Properties predicted by machine learning for real and hypothetical materials (not first-principles results).

ML-DFT-r2SCAN gives the copper(II) hexafluorotitanate (010) surface in P-1 (from the bulk band edges) an IP of 8.23 eV.